Surrogate-model predictions

crystal & space group & case & theory & result \\
\hline
hexagonal La2O3 & P-3m1 & Hf in place of one La atom beside Hf replacing a La atom & ML-estimated HSE06 & binding energy, neutral complex from neutral partners 0.53 eV \\
hafnon (HfSiO4) & - & N on O's site next to Na on Si's site & ML-estimated HSE06 & defect-pair binding energy for N_O(+1) + Na_Si(0) → N_O–Na_Si(+1) 4.32 eV \\
4H-SiC & - & Te at a site normally held by Si and one Te atom in place of a host C atom on neighbouring sites & ML-predicted HSE06 & charge-conserving binding energy for Te_C(+2) + Te_Si(+2) → Te_C–Te_Si(+4) -2 eV \\
beta-Ga2O3 & - & Ti on Ga's site next to Y on Ga's site & surrogate HSE06 & pair binding energy (Ti_Ga(0) + Y_Ga(0) → Ti_Ga–Y_Ga(0)) 0.04 eV \\
molybdenite (MoS2) & P63/mmc & vacant S site next to the Fe interstitial & surrogate HSE06 & charge-conserving binding energy for v_S(0) + Fe_i(+1) → v_S–Fe_i(+1) 1.59 eV \\
wurtzite AlN & P63mc & Na in place of one Al atom paired with an Y atom occupying an Al site & surrogate HSE06 & fixed-charge binding energy (q = -1) 0.1 eV \\
m-ZrO2 & - & As on O's site next to interstitial Be & ML-estimated HSE06 & stabilization energy of the pair in As_O(-1) + Be_i(+2) → As_O–Be_i(+1) 1.06 eV \\
tetragonal strontium titanate & No. 140 & pair made of the vanadium interstitial and a substitutional Ta impurity at the Ti site & estimated DFT-HSE06 & binding energy E$_b$ for neutral defects (energy cost of separating the pair) 0.01 eV \\
zinc-blende ZnSe & F-43m & As_Zn-W_Zn complex & estimated HSE06 & neutral binding energy 0.58 eV \\
rock-salt MgO & - & Ga on the O site paired with Re at a Mg site & surrogate HSE06 & binding energy for Ga_O(+5) + Re_Mg(+3) → Ga_O–Re_Mg(+8) -3.32 eV \\
alpha-GaN & - & interstitial O beside O replacing a N atom & estimated HSE06 & binding energy (Fermi level at the conduction band's bottom) 2.2 eV \\
anatase TiO2 & I41/amd & Y substituting for Ti next to a Be atom at an interstitial site & surrogate HSE06 & binding energy (positive if they attract) (between neutral defects) 2.84 eV \\
zinc-blende GaAs & - & fluorine atom at an interstitial site beside carbon on the arsenic site & ML-estimated HSE06 & association energy for C_As(-1) + F_i(+1) → C_As–F_i(0) 0.81 eV \\
rhombohedral LaAlO3 & - & Sn_La-Ta_La complex & ML-predicted HSE06 & binding energy evaluated at mid-gap 0.15 eV \\
litharge-type SnO & - & Al on Sn's site next to Li on Sn's site & surrogate HSE06 & binding energy for Al_Sn(+1) + Li_Sn(-1) → Al_Sn–Li_Sn(0) 0.33 eV \\
wurtzite ZnO & P63mc & Cd_Zn-Mg_Zn complex & ML-HSE06 & binding energy (positive if they attract) (Cd_Zn(+1) + Mg_Zn(0) → Cd_Zn–Mg_Zn(+1)) 0.03 eV \\